{"formula": "hexagonal Ta2V3Mn", "sg": "#194", "xc": "ML-r2SCAN", "max. plasma freq. [eV]": 3.49}
{"formula": "orthorhombic Zr5Sn2Sb2", "sg": "#64", "xc": "ML-r2SCAN", "max. plasma freq. [eV]": 1.99}
{"formula": "tetragonal Nb2Al4Zn6Ge3Ir8", "sg": "#82", "xc": "ML-r2SCAN", "max. plasma freq. [eV]": 2.52}
{"formula": "Ga7Cu3SeO4", "sg": "I-42m", "xc": "ML-r2SCAN", "max. plasma freq. [eV]": 3.60}
{"formula": "Y3Pd3Al8", "sg": "Cmc21", "xc": "ML-r2SCAN", "max. plasma freq. [eV]": 4.47}
{"formula": "tetragonal CaCuSn5", "sg": "#123", "xc": "ML-r2SCAN", "max. plasma freq. [eV]": 6.63}
{"formula": "orthorhombic La19Al11", "sg": "#55", "xc": "ML-r2SCAN", "max. plasma freq. [eV]": 1.69}
{"formula": "tetragonal Ca35Hf4Sc7Al3Pt28", "sg": "#123", "xc": "ML-r2SCAN", "max. plasma freq. [eV]": 2.27}
{"formula": "orthorhombic Sn4Ir3Cu", "sg": "#25", "xc": "ML-r2SCAN", "max. plasma freq. [eV]": 5.61}
{"formula": "monoclinic Ca2Hf2B", "sg": "#15", "xc": "ML-r2SCAN", "max. plasma freq. [eV]": 2.82}
{"formula": "monoclinic Ni6Rh5Pt", "sg": "#10", "xc": "ML-r2SCAN", "max. plasma freq. [eV]": 5.81}
{"formula": "monoclinic Sr3Ti3In4Ga3Cu3", "sg": "#12", "xc": "ML-r2SCAN", "max. plasma freq. [eV]": 2.77}
{"formula": "Mo3Al4B2", "sg": "Pccn", "xc": "ML-r2SCAN", "max. plasma freq. [eV]": 3.53}
{"formula": "Zr2Mn3Fe", "sg": "Ama2", "xc": "ML-r2SCAN", "max. plasma freq. [eV]": 1.85}
{"formula": "orthorhombic YAuP3", "sg": "#63", "xc": "ML-r2SCAN", "max. plasma freq. [eV]": 5.45}
{"formula": "monoclinic Ca3Zr5V8Ru4", "sg": "#12", "xc": "ML-r2SCAN", "max. plasma freq. [eV]": 2.43}
{"formula": "trigonal Sc32AlV16Zn3", "sg": "#143", "xc": "ML-r2SCAN", "max. plasma freq. [eV]": 1.16}
{"formula": "Y4Sr7Ge6", "sg": "C2/m", "xc": "ML-r2SCAN", "max. plasma freq. [eV]": 1.15}
{"formula": "hexagonal TiCo3", "sg": "#194", "xc": "ML-r2SCAN", "max. plasma freq. [eV]": 3.91}
{"formula": "orthorhombic Zr6C4As", "sg": "#63", "xc": "ML-r2SCAN", "max. plasma freq. [eV]": 2.80}
{"formula": "trigonal Cd2AgAl3", "sg": "#156", "xc": "ML-r2SCAN", "max. plasma freq. [eV]": 7.70}
{"formula": "triclinic Sr3Zn3In9Ag5", "sg": "#1", "xc": "ML-r2SCAN", "max. plasma freq. [eV]": 4.94}
{"formula": "tetragonal IrNiSi2", "sg": "#123", "xc": "ML-r2SCAN", "max. plasma freq. [eV]": 5.47}
{"formula": "tetragonal MnRhIr", "sg": "#123", "xc": "ML-r2SCAN", "max. plasma freq. [eV]": 5.51}